Approximate values from a learned model for real and hypothetical materials (not first-principles results).

- amorphous ScSiTaOx (Sc:Si:Ta = 38:39:23): ML-DFT (r2SCAN) (remark: a learned potential made the glass) estimated E_gap (incl. tail states) 4.00 eV